A fitted model's guesses for known or invented materials (not calculations):

## CuReBr6 in C2/m
ML-HSE06 results
predicted VBM–CBM gap: 1.16 eV

## IrSn–Ge(111) interface
ML-r2SCAN results
γ_int: 0.42 J/m^2

## Ca5Ga6O14 in Cmc21, Mg on Ga's site
ML-r²SCAN with HSE06 band edges results
remark: further charges may be stable
E(0/−) - E_VBM: 1.39 eV

## Pd2AuSn in Fm-3m
ML-r2SCAN results
formation energy: -0.37 eV/atom

## Zn in Mo at 800 K
ML-r2SCAN results
free energy of grain boundary segregation: -0.54 eV

## BaTiO3/SrZr0.5Hf0.5O3 on LaAl0.75In0.25O3(001)
an ML model of a dielectric-dependent hybrid+SOC results
remark: this method failed a lab check
barrier height for holes going from the first layer to the second layer: 0.80 eV

## AgC3O4N in Pbca
ML-r2SCAN results
electron effective mass: 4.3 mₑ

## AlPS4 in P2/m, (001) surface
ML-RPBE results
ΔE_H (RPBE): 0.95 eV

## amorphous Si₀.₄₈B₀.₄₂Zr₀.₁O₁.₇₉
ML-r²SCAN with HSE06's shift results
remark: a learned potential made the glass; this method failed a lab check
predicted optical band gap (Tauc): 6.26 eV

## cubic RbBaSnNbO₆ in F-43m, cubic
ML-r2SCAN results
valence-band hole effective mass: 2.29 mₑ

## Sr3Al2HfO9 in P-3m1
ML-r2SCAN results
G: 90 GPa

## amorphous Ti0.9Y0.1O1.95 on 4H-SiC
ML-r²SCAN with hybrid band edges results
remark: a learned potential made the glass; this method failed a lab check
electron injection barrier: -0.43 eV